Estimates from a network trained on simulations for possibly hypothetical materials.

When Cr3Si (111) deposited on CaTe (100) is calculated with ML-r²SCAN+rVV10 (remark: this method failed a lab check), the work of separation is 1.5 J/m^2.
We ran ML-r²SCAN+rVV10 on the ZnAl2O4 (001)–Pb (111) interface (remark: this method failed a lab check) and found that its work of separation is 0.4 J/m^2.
We ran ML-DFT (r2SCAN) on amorphous Ca36.1Nb4.4Ta3.5O55.9 (remark: a learned potential made the glass) and found that its static dielectric constant ε0 is 15.
When Au (111) deposited on B6P (10-11) is calculated with ML-r²SCAN+rVV10 with HSE06 band edges (remark: this method failed a lab check), the n-SBH is 1.7 eV.
When monoclinic HgPb2Bi2 (space group C2/m) is calculated with ML-r²SCAN+rVV10, the estimated band-gap energy is 0.0 eV.
When the a-LaTaO4/single-layer WS2 heterojunction is calculated with ML-r²SCAN with hybrid band edges (remark: a learned potential made the glass; this method failed a lab check), the electron barrier from WS2 into LaTaO4 is 2.3 eV.
We ran ML-RPBE on triclinic Pd3C2(0 0 1) surface (space group P-1) and found that its RPBE adsorption energy of C is 3.1 eV.
When the Ge/AlGaAs (Al fraction 0.4375) heterojunction (substrate: Si0.03Ge0.97(001)) is calculated with ML-HSE06+SOC (remark: this method failed a lab check), the electron barrier from Ge into Al0.4375Ga0.5625As is 0.3 eV.